Estimates from a network trained on simulations (not simulated directly)

[ML-HSE06] nickel platinum bismuth oxide NiPtBiO₆ (space group #149): predicted bandgap energy = 0.0 eV